# Properties predicted by machine learning for known or invented materials

When a stack of two FePS3 monolayers is calculated with ML-r2SCAN+rVV10 (remark: this method failed a lab check), the work of separation W_sep is 0.269 J/m^2.
When monolayer WSSe (Se side down) on IrO2(110) is calculated with ML-r2SCAN+rVV10 with HSE06 band edges (remark: this method failed a lab check), the n-type SBH is 1.92 eV.
We ran ML-r2SCAN+rVV10 on a TaC (100) contact to MoSSe monolayer (S side down) and found that its work per unit area to rigidly separate the interface is 0.82 J/m^2.
We ran ML-r2SCAN+rVV10 on the (101) surface of SrGd2O4 in Pnma and found that its specific surface energy is 1.34 J/m^2.
We ran ML-r2SCAN+rVV10 on a ZrSiTe contact to MoSSe monolayer (S side down) and found that its work per unit area to rigidly separate the interface is 0.29 J/m^2.
When interstitial H in BiF3 in P63/m is calculated with ML-r2SCAN+rVV10 with HSE06 band edges (remark: further charges may be stable), the ε(+1/0) − Ev is 4.82 eV.
We ran ML-DFT-r2SCAN on a (110)-oriented TiIrGe surface in #62 and found that its WF is 4.36 eV.
We ran ML-DFT-r2SCAN on a (001)-oriented YAgIn5 surface in #123 and found that its specific surface energy is 0.62 J/m^2.
We ran ML-r2SCAN with HSE06 band edges on a H interstitial defect (H(i)) in Li2O2 in #194 (remark: further charges may be stable) and found that its ε(+1/0) − Ev is 0.52 eV.
When a (110)-oriented SnF2 surface in #62 (from the bulk band edges) is calculated with ML-r2SCAN+rVV10, the valence band maximum below the vacuum level is 6.28 eV.
We ran ML-r2SCAN+rVV10 with HSE06 band edges on litharge-type SnO (001) covered by CuAu (101) and found that its n-type SBH is -0.31 eV.
When ScCuIn in #1 is calculated with ML-DFT-r2SCAN, the plasma frequency is 2.61 eV.
We ran ML-DFT-r2SCAN on Y2Ag2Zn3 in #12 and found that its estimated Eg is 0.00 eV.
When a (212)-oriented Te5TaGaSnO surface in #31 is calculated with ML-DFT-r2SCAN, the specific surface energy is 0.13 J/m^2.
When Sr2NiWO6 in P1 is calculated with ML-PBEsol+U, the low-frequency dielectric constant is 21.1.
When Sr3TeSe2 in #164 is calculated with ML-r2SCAN and r2SCAN+rVV10, the low-frequency dielectric constant is 10.2.